Estimated by a model fitted to DFT

[ML-estimated HSE06] rutile SnO2 in P42/mnm, Y on Sn's site next to Zr on Sn's site (remark: shallow levels aren't counted): E(+1/0) − E_VBM = 0.42 eV
[ML-predicted HSE06] corundum (Al2O3), selenium at an oxygen site next to a Cl_i interstitial (remark: shallow levels aren't counted): transition level above valence band (0/-1) = 4.56 eV
[estimated HSE06] wurtzite AlN, Fe atom occupying an Al site paired with a Ga_N substitution (remark: shallow levels aren't counted): energy of the +2/+1 transition above the valence band top = 1.39 eV
[ML-HSE06] rhombohedral LaAlO3, Fe on La's site next to Re on Al's site (remark: shallow levels aren't counted): E(-1/-2) − E_VBM = 4.71 eV
[ML-HSE06] monoclinic ZrO2 in P21/c, Nb_Zr-P_Zr complex (remark: shallow levels aren't counted): energy of the +3/+2 transition above the valence band top = 0.23 eV
[ML-HSE06] fluorite CaF2, extra, interstitial Be atom beside Ti in place of one Ca atom (remark: shallow levels aren't counted): location of ε(+3/+2) above the valence band edge = 4.78 eV
[ML-estimated HSE06] diamond (C), 1NN complex of the Ge-on-C substitution with Cl at a site normally held by C (remark: shallow levels aren't counted): transition level above valence band (+2/+1) = 2.04 eV
[ML-estimated HSE06] β-Si3N4, Sr on Si's site next to interstitial H (remark: shallow levels aren't counted): E(-1/-3) − E_VBM = 4.94 eV
[ML-predicted HSE06] wurtzite GaN, F in place of one N atom next to interstitial N (remark: shallow levels aren't counted): transition level above valence band (+2/+1) = 0.32 eV
[ML-predicted HSE06] zinc-blende CdTe, nearest-neighbour configuration of substitutional Y on the Cd site and a single I atom replacing Te (remark: shallow levels aren't counted): location of ε(+2/0) above the valence band edge = 1.39 eV
[ML-predicted HSE06] 3C-SiC, Ge occupying one Si site adjacent to the Ga_C substitutional defect (remark: shallow levels aren't counted): ε(+2/+1) above the valence band maximum = 0.18 eV
[ML-HSE06] monoclinic HfO2, nearest-neighbour configuration of Fe on the Hf sublattice and the W-on-Hf substitution (remark: shallow levels aren't counted): position of the +1/0 level above the VBM = 2.77 eV